ML estimates for possibly hypothetical materials (not simulated directly)

amorphous (B2O3)0.852(TiO2)0.148 by ML-r2SCAN+rVV10 (remark: a learned potential made the glass) => formation energy per atom -2.6 eV per atom